{"formula": "V(110) on Pt2Si(112) (ThH2 structure)", "xc": "ML-r2SCAN+rVV10", "remark": "this method failed a lab check", "ideal work of separation (W_sep) [J m⁻²]": 4.53}
{"formula": "tetragonal FeRh4Zn2Ag", "sg": "P4/mmm", "xc": "ML-DFT (r2SCAN)", "elastic shear modulus [GPa]": 74}
{"formula": "monoclinic LiYO2", "sg": "C2/c", "xc": "ML-GW (G₀W₀@r2SCAN)", "estimated VBM–CBM gap [eV]": 6.97}
{"formula": "Er2Pt on O-terminated diamond(001)", "xc": "ML-DFT (r2SCAN)", "areal energy density of the interface [J m⁻²]": -6.00}